Estimates, from a fitted model

ML-estimated volume per atom [Å³]
Cs2BiCl3F2 (space group P-1, #2) | 29.1
Rb2IrNO2F5 | 16.85
Cu2SiO4 (space group Pnma, #62) | 10.72
Nb3I | 19.23
K2NdBiSe4 | 30.3
Ba3Sc2O5F2 | 16.10
C6H16K2OS2V | 11.27
DyO2 | 12.64
Fe2Ag3Sn2Sb3F30 | 14.83
BaBiPbS3F | 25.3
YW | 22.5
IrH4P2O9 | 10.49
Ca3Hf2O7 | 13.14
Na2Te5In2 | 32.7
V2Te2OCl | 21.4
Cs3AlAsO3F5 | 19.21
Rb2ZnAgC5O5N5 | 16.58
NdSeBrO3 | 18.52
Sr3C2I2N4 (space group Pca21, #29) | 21.9
HgFeAgTe3 | 28.0
C12H8Cl2FeO4Cu0.08S7.92 | 15.24
BaCNOF | 15.29
K2CrF5 | 15.81
Na2Ir0.89Ru0.11O3 | 11.57
Ba2W3I2O10 | 18.27
Zn2Co3H29N7Br7O7 | 11.49
Li0.6K1.4Mo15S19 | 19.30
Cd2P2H7CN5O8 (space group P21/c, #14) | 10.37
Li16Al3PS15 | 17.54
LiSmGeO4 | 11.99
BaTi4Pd3O12 (space group Im-3, #204) | 11.12
As3F5O2 | 16.55